# Predictions of a model fitted to DFT for possibly hypothetical materials

compound	symmetry	functional	result
Ag(O2)F	C222_1	ML-r2SCAN+rVV10	mean phonon frequency 276 cm-1
BaTiNb4O13	Cmcm	ML-r2SCANh	predicted E_g (direct) 3.60 eV
ZnCuFe4O8	R3m	ML-r2SCAN+U and HSE06	vibrational frequency with the highest IR intensity 338 cm-1
K2Na3Sr5Li5Pb5Se20	Ama2	ML-HSE06	predicted direct gap E_g,dir with spin-orbit coupling included 1.33 eV